Machine-learning estimates, not calculations

Within surrogate HSE06, a nearest-neighbor pair of interstitial iron and a S_C substitution in diamond (remark: shallow levels aren't counted) is found to have a ε(+3/+2) referenced to the valence band edge of 0.33 eV.
A complex of Cl substituting for C and a Na interstitial in 4H-SiC was studied in ML-predicted HSE06 (remark: shallow levels aren't counted), where its ε(0/-1) above the valence band maximum equals 3.13 eV.
Within ML-predicted HSE06 hybrid DFT, Ti on Hf's site next to interstitial vanadium (V, which isn't a vacancy) in monoclinic HfO2 (P21/c) is found to have a pairing energy (isolated defects minus complex) for neutral pair from neutral constituents of 1.2 eV.
The first-neighbour pair formed by interstitial Na and the Na_i defect in diamond cubic Si was studied in surrogate HSE06 (remark: shallow levels aren't counted), where its thermodynamic +2/0 level above the valence band equals 0.98 eV.
Ge on Ga's site next to interstitial C in beta-Ga2O3 (C2/m) was studied in ML-predicted HSE06, where its neutral complex dissociation energy equals 0.16 eV.
Nb in place of one Zn atom next to interstitial N in InGaZnO4 (P2/m) (an ordered alloy) was studied in ML-HSE06 (remark: shallow levels aren't counted), where its transition level above valence band (+4/+3) equals 0.62 eV.
C on O's site next to Mg on Al's site in rhombohedral LaAlO3 (R-3c) was studied in ML-predicted HSE06 (remark: shallow levels aren't counted), where its energy of the -2/-3 transition above the valence band top equals 3.73 eV.
Within ML-predicted HSE06, Be on Si's site next to Mg on Si's site in α-quartz SiO2 is found to have a binding energy (positive if they attract) (Fermi level at the conduction band's bottom) of -2.76 eV.
The Zr vacancy directly beside one As atom in place of a host Zr atom in monoclinic ZrO2 (P21/c) was studied in ML-estimated HSE06, where its association energy for As_Zr(-1) + v_Zr(-4) → As_Zr–v_Zr(-5) equals -0.03 eV.
A C interstitial beside Al substituting for Si in beta-Si3N4 was studied in ML-estimated HSE06 (remark: shallow levels aren't counted), where its ε(0/-1) measured down from the conduction band edge equals 2.9 eV.
A single H interstitial immediately neighbouring interstitial K in zinc-blende GaP was studied in surrogate HSE06, where its binding energy of the neutral pair equals 2.1 eV.
Within ML-estimated HSE06, P in place of one Al atom paired with S at a N site in wurtzite AlN (P63mc) (remark: shallow levels aren't counted) is found to have a transition level below conduction band (+1/-1) of 1.3 eV.
The Sn_In-Te_O complex in bixbyite In2O3 was studied in ML-HSE06 (remark: shallow levels aren't counted), where its energy of the +7/+5 transition above the valence band top equals 0.38 eV.
Within ML-HSE06, Ca occupying one Mo site as a nearest neighbour of Mg substituting for Mo in 2H-MoS2 (P63/mmc) (remark: shallow levels aren't counted) is found to have a -1/-2 thermodynamic level below the CBM of 0.68 eV.
Lu on La's site next to Mg on La's site in hexagonal La2O3 (P-3m1) was studied in ML-HSE06, where its binding energy of the complex formed via Lu_La(0) + Mg_La(-1) → Lu_La–Mg_La(-1) equals 0.13 eV.
Within ML-predicted HSE06, Ga on S's site next to interstitial Cl in sphalerite (ZnS) is found to have a complex binding energy with E_F at the valence band's top of 0.33 eV.
A nearest-neighbor pair of barium substituting for zirconium and boron on the hafnium site in HfZrO4 (Pc) (an ordered alloy) was studied in estimated HSE06, where its binding energy evaluated at mid-gap equals 0.88 eV.
Ca on Sn's site next to Ta on Sn's site in cassiterite (SnO2) was studied in estimated HSE06, where its binding energy (positive if they attract) (Fermi level at the conduction band's bottom) equals 1.3 eV.
Within ML-predicted HSE06, a complex of a single P atom replacing As and the C interstitial at nearest-neighbour separation in zinc-blende GaAs (F-43m) is found to have a pair binding energy (P_As(0) + C_i(+2) → P_As–C_i(+2)) of 0.59 eV.
One Cr atom in an interstitial position and substitutional Ca on the Ti site side by side in antiferrodistortive SrTiO3 was studied in ML-estimated HSE06 (remark: shallow levels aren't counted), where its thermodynamic charge transition level (-1/-2) from the valence band equals 3.25 eV.
The Mo interstitial in the +1 charge state in BAs (F-43m) (zinc-blende) was studied in ML-estimated r2SCAN, where its hopping barrier for long-range diffusion equals 2.62 eV.
Ga on B's site next to Li on B's site in cubic BN was studied in estimated HSE06 (remark: shallow levels aren't counted), where its +1/0 thermodynamic level (from VBM) equals 0.25 eV.
Within estimated HSE06, Ni on W's site next to interstitial H in bulk 2H-WSe2 is found to have a pair binding energy (Ni_W(-2) + H_i(+1) → Ni_W–H_i(-1)) of 1.25 eV.
Within estimated HSE06, a single As vacancy directly beside one H atom in an interstitial position in zinc-blende AlAs (F-43m) is found to have an equilibrium binding energy at mid-gap of 1.91 eV.